Machine-learning estimates, not calculations

orthorhombic CoB (110) on orthorhombic FeAl3Si2 (001) | ML-estimated r2SCAN+rVV10 | work of separation (WoS) 3.86 J m⁻²
Pm-3m PdCu3(100) on Fm-3m ZrB12(111) | ML-estimated r2SCAN+rVV10 | work of separation (WoS) 4.14 J m⁻²
cubic CoGa (111) on hexagonal Pd2Ge (10-10) | ML-estimated r2SCAN+rVV10 | work of separation (WoS) 3.54 J m⁻²
cubic TiIr3 (110) on hexagonal Re (0001) | ML-estimated r2SCAN+rVV10 | work of separation (WoS) 5.24 J m⁻²
I4/mmm Ca4P2O(001) on Cmce Ba2PdF6(100) | ML-estimated r2SCAN+rVV10 | work of separation (WoS) 1.29 J m⁻²
trigonal PtS2 (0001) on trigonal MgCl2 (0001) | ML-estimated r2SCAN+rVV10 | work of separation (WoS) 0.25 J m⁻²
F-43m CuI(100) on Pm-3m SrTiO3(100) | ML-estimated r2SCAN+rVV10 | work of separation (WoS) 0.6 J m⁻²
fcc Th (100) on cubic FeNi3 (111) | ML-estimated r2SCAN+rVV10 | work of separation (WoS) 3.69 J m⁻²
CrB-type TaB (010) on tetragonal Y2Ge2O7 (001) | ML-estimated r2SCAN+rVV10 (remark: this method failed a lab check: work of separation) | work of separation (WoS) 2.7 J m⁻²
orthorhombic YGe3 (010) on hexagonal FeSn (10-10) | ML-estimated r2SCAN+rVV10 | work of separation (WoS) 1.83 J m⁻²
cubic CoGa (110) on tetragonal CuGaSe2 (110) | ML-estimated r2SCAN+rVV10 (remark: this method failed a lab check: work of separation) | work of separation (WoS) 1.15 J m⁻²
L10 MnPt (101) on α-Ti3AlC2 (0001) | ML-estimated r2SCAN+rVV10 | work of separation (WoS) 4.25 J m⁻²